Machine-learning estimates, not calculations

{"formula": "PdHg(111) with a CoGe2(111) overlayer", "xc": "ML-predicted r2SCAN+rVV10", "work of separation per unit area [J/m^2]": 2.2}
{"formula": "Mo2C(111) with a CaAg(111) overlayer", "xc": "ML-predicted r2SCAN+rVV10", "work of separation per unit area [J/m^2]": 2.4}
{"formula": "CdCl2(0001) with an YP(100) overlayer", "xc": "ML-predicted r2SCAN+rVV10", "remark": "this method failed a lab check: work of separation", "work of separation per unit area [J/m^2]": 0.3}
{"formula": "ZrTe3(001) with a Zn(10-10) overlayer", "xc": "ML-predicted r2SCAN+rVV10", "work of separation per unit area [J/m^2]": 0.6}
{"formula": "Cs2SnCl6(100) with a Cu2CdSnS4(103) overlayer", "xc": "ML-predicted r2SCAN+rVV10", "work of separation per unit area [J/m^2]": 0.2}
{"formula": "K2O(110) with a Pd2B(010) overlayer", "xc": "ML-predicted r2SCAN+rVV10", "remark": "this method failed a lab check: work of separation", "work of separation per unit area [J/m^2]": 1.6}
{"formula": "CuTe(001) with a LaGa2(0001) overlayer", "xc": "ML-predicted r2SCAN+rVV10", "work of separation per unit area [J/m^2]": 1.8}
{"formula": "I41/a CaWO4(101) on C2/c CaGa4O7(110)", "xc": "ML-predicted r2SCAN+rVV10", "work of separation per unit area [J/m^2]": 1}
{"formula": "hexagonal C(0001) with a Pd2Si(0001) overlayer", "xc": "ML-predicted r2SCAN+rVV10", "work of separation per unit area [J/m^2]": 0.5}
{"formula": "Pm-3m CoAl(110) on P21/c LaTaO4(001)", "xc": "ML-predicted r2SCAN+rVV10", "remark": "this method failed a lab check: work of separation", "work of separation per unit area [J/m^2]": 0.9}
{"formula": "Mo-terminated rhombohedral MoB2-structured MoB2(0001)/Ag(001) interface", "xc": "ML-predicted r2SCAN+rVV10", "remark": "this method has passed no lab check, and failed one on pairs that react", "interface separation energy [J/m^2]": 2.9}
{"formula": "ThNiSn(110) with a LaH2(110) overlayer", "xc": "ML-predicted r2SCAN+rVV10", "remark": "this method failed a lab check: work of separation", "work of separation per unit area [J/m^2]": 1.3}
{"formula": "CaPtF6(01-12) with a WSe2(0001) overlayer", "xc": "ML-predicted r2SCAN+rVV10", "work of separation per unit area [J/m^2]": 0.2}
{"formula": "CuAu3(100) with a CoGe(001) overlayer", "xc": "ML-predicted r2SCAN+rVV10", "work of separation per unit area [J/m^2]": 2.9}
{"formula": "triclinic HfZrO4(001) [baddeleyite (001)] with a Ta(110) overlayer", "xc": "ML-predicted r2SCAN+rVV10", "remark": "this method failed a lab check: work of separation", "work of separation per unit area [J/m^2]": 2.6}
{"formula": "TbNiSb(110) with a Zn2SnO4(100) [spinel (110)] overlayer", "xc": "ML-predicted r2SCAN+rVV10", "work of separation per unit area [J/m^2]": 2.6}
{"formula": "Si(111) with a HfSi(001) overlayer", "xc": "ML-predicted r2SCAN+rVV10", "remark": "this method failed a lab check: work of separation", "work of separation per unit area [J/m^2]": 3}
{"formula": "Na2Se(111) with a ZnSe(111)A overlayer", "xc": "ML-predicted r2SCAN+rVV10", "work of separation per unit area [J/m^2]": 0.5}
{"formula": "CoPt(001) with a Ba3SnO(110) overlayer", "xc": "ML-predicted r2SCAN+rVV10", "work of separation per unit area [J/m^2]": 1.9}
{"formula": "As2Se3(010) with a Pd(110) overlayer", "xc": "ML-predicted r2SCAN+rVV10", "remark": "this method failed a lab check: work of separation", "work of separation per unit area [J/m^2]": 2.2}
{"formula": "Ni3Si(111) with a LaGa2(10-12) overlayer", "xc": "ML-predicted r2SCAN+rVV10", "work of separation per unit area [J/m^2]": 2.6}
{"formula": "Mo3Si(110) with a BaNb4O6(100) overlayer", "xc": "ML-predicted r2SCAN+rVV10", "work of separation per unit area [J/m^2]": 3.5}
{"formula": "P4/mmm Ba2Nb5O9(001) on Fm-3m MgO(100)", "xc": "ML-predicted r2SCAN+rVV10", "remark": "this method failed a lab check: work of separation", "work of separation per unit area [J/m^2]": 1.9}
{"formula": "anti-CdI2-structured Nb2C(01−12)/Bi(0001) interface", "xc": "ML-predicted r2SCAN+rVV10", "remark": "this method has passed no lab check, and failed one on pairs that react", "interface separation energy [J/m^2]": 1.9}
{"formula": "hexagonal MoS2(0001) with a Pt2Si(112) overlayer", "xc": "ML-predicted r2SCAN+rVV10", "remark": "this method failed a lab check: work of separation", "work of separation per unit area [J/m^2]": 0.7}
{"formula": "YScO3(110) with a Si2N2O(110) overlayer", "xc": "ML-predicted r2SCAN+rVV10", "work of separation per unit area [J/m^2]": 2.4}
{"formula": "F-43m ZnS(111)A on P63/mmc BN(0001)", "xc": "ML-predicted r2SCAN+rVV10", "work of separation per unit area [J/m^2]": 0.3}
{"formula": "rhombohedral trifluoride-structured AlF3(01−12)/Tl(0001) interface", "xc": "ML-predicted r2SCAN+rVV10", "remark": "this method failed a lab check: a work of adhesion's change between two substrates", "interface separation energy [J/m^2]": 0.3}
{"formula": "MgAl2O4(110) with a Hf3AlN(001) overlayer", "xc": "ML-predicted r2SCAN+rVV10", "remark": "this method failed a lab check: work of separation", "work of separation per unit area [J/m^2]": 1.7}
{"formula": "tetragonal GeO2(100) with an AcOBr(001) overlayer", "xc": "ML-predicted r2SCAN+rVV10", "work of separation per unit area [J/m^2]": 0.6}
{"formula": "AgInTe2(110) with a TiSe2(0001) overlayer", "xc": "ML-predicted r2SCAN+rVV10", "remark": "this method failed a lab check: work of separation", "work of separation per unit area [J/m^2]": 0.2}
{"formula": "Pt2B(0001) with a Nb5Si3(100) overlayer", "xc": "ML-predicted r2SCAN+rVV10", "work of separation per unit area [J/m^2]": 4.3}